a-Ti<sub>20.8</sub>Ta<sub>7.2</sub>Sc<sub>3</sub>Al<sub>2</sub>O<sub>67.1</sub> / ML-r2SCAN (remark: a learned potential made the glass) / static relative permittivity ε<sub>r</sub>: 25
ScHfSe<sub>3</sub> (space group Amm2) / ML-r2SCAN+rVV10 / estimated band gap: 0.0 eV
La<sub>14</sub>Hf<sub>6</sub>Sn<sub>7</sub>N<sub>10</sub> (space group Pbam) / ML-r2SCAN / electrical resistivity at 300 K: 100 micro-ohm cm
two-layer TaTe<sub>4</sub>Br / ML-r2SCAN+rVV10 (remark: this method failed a lab check) / ideal work of separation: 0.30 J/m2
BaAlNiC2 (space group Fmm2), (100) surface / ML-r2SCAN / work function φ: 2.4 eV
I4/mmm In(110) on P43212 ZnP2(001) / ML-r2SCAN+rVV10 with HSE06 band edges (remark: this method failed a lab check) / barrier height Φ<sub>Bn</sub>: 1.0 eV
NbTl2SnSb3O13 (space group C2221) / ML-r2SCAN / shear elastic modulus: 73 GPa
In<sub>0.5625</sub>Al<sub>0.1875</sub>Ga<sub>0.25</sub>As/In<sub>0.25</sub>Ga<sub>0.75</sub>As<sub>0.875</sub>Sb<sub>0.125</sub> heterostructure grown on GaSb(110) / ML-HSE06 + spin-orbit coupling (remark: this method failed a lab check) / valence band offset E<sub>v</sub>(In<sub>0.5625</sub>Al<sub>0.1875</sub>Ga<sub>0.25</sub>As) − E<sub>v</sub>(In<sub>0.25</sub>Ga<sub>0.75</sub>As<sub>0.875</sub>Sb<sub>0.125</sub>): -0.3 eV